Estimated by a model fitted to DFT

Crystal  Space group  System  Theory  Remark  Result
tetragonal rutile SnO2  -  one Mn atom in an interstitial position as a nearest neighbour of one Ge atom in place of a host Sn atom  ML-predicted HSE06  shallow levels aren't counted  location of ε(+1/0) above the valence band edge 2.83 eV
β-Ga2O3  -  Cl on O's site next to interstitial Mn  ML-HSE06  shallow levels aren't counted  transition level above valence band (+2/+1) 3.13 eV
cubic Y2O3  -  complex of a Sn_Y substitution and Zr on the Y site  estimated HSE06  shallow levels aren't counted  -2/-3 level, VBM-referenced 5.64 eV
zinc-blende InP  -  Nb_In substitutional defect immediately neighbouring C at a site normally held by P  ML-HSE06  shallow levels aren't counted  location of ε(+1/0) above the valence band edge 1.12 eV
wurtzite GaN  P63mc  Ta_Ga-N_i pair  surrogate HSE06  shallow levels aren't counted  transition level for +3/+2 relative to the VBM 0.19 eV
bulk 2H-MoS2  -  complex of Cl replacing a S atom and F on the S site  ML-HSE06  shallow levels aren't counted  thermodynamic +2/+1 level above the valence band 0.22 eV
monoclinic HfO2  -  Y at a Hf site next to a Na interstitial  estimated HSE06  shallow levels aren't counted  E(0/-1) − E_VBM 5.65 eV
zircon, ZrSiO4  -  first-neighbour pair formed by the V_Si defect and interstitial Be  estimated HSE06  shallow levels aren't counted  transition level above valence band (+2/+1) 1.02 eV
rock-salt MgO  -  Ni on Mg's site next to interstitial Mn  estimated HSE06  shallow levels aren't counted  position of the +3/+2 level above the VBM 1.65 eV
zinc-blende CdTe  F-43m  Br_Te substitutional defect and Zr at a site normally held by Cd on neighbouring sites  surrogate HSE06  shallow levels aren't counted  E(+3/+1) − E_VBM 0.94 eV
zinc-blende SiGe  -  first-neighbour pair formed by a single O atom replacing Ge and Au occupying one Si site, an ordered alloy  ML-predicted HSE06  shallow levels aren't counted  0/-1 level, VBM-referenced 0.71 eV
wurtzite ZnO  P63mc  nearest-neighbor pair of a Cu_i interstitial and Sn on the Zn site  ML-HSE06  shallow levels aren't counted  energy of the +4/+3 transition above the valence band top 0.11 eV